Estimates, from a fitted model

# ML-estimated enthalpy of formation [eV/atom]
CdClF: -1.89
MgTi12 (I4/mmm): 0.01
AlVNi: -0.39
In2NiO4: -1.71
Ba2C: -0.02
MnBr: -0.84
CsEu3F10 (Cmce, orthorhombic): -3.94
RbPrO2: -2.86
NaBiCl4: -1.36
Si0.486Ge0.324Te2: -0.14
Rb5As3: -0.52
Nb2TeS6: -0.81
BaNaTlIn2Te6: -0.77
Nd5Sb2 (R-3m, rhombohedral): -0.85
Rb2CoO2: -1.39
GdZr2B26: -0.35